triclinic Cr3Na3SiO8 (space group P1) by ML-r2SCAN+U → effective mass (holes) 11.5 m0
tetragonal Mn5Si4O18 (space group P-421m) by ML-r²SCAN → bulk modulus K 237 GPa